Surrogate-model predictions

Within ML-predicted HSE06, a complex of substitutional Li on the Al site and a single Ge atom replacing Al at nearest-neighbour separation in α-Al2O3 (remark: shallow levels aren't counted) is found to have a -1/-3 charge-state transition energy above the VBM of 6.52 eV. Within ML-HSE06, an extra, interstitial Ni atom beside Mg at a Hf site in m-HfO2 (remark: shallow levels aren't counted) is found to have a -1/-2 thermodynamic level (from VBM) of 3.9 eV.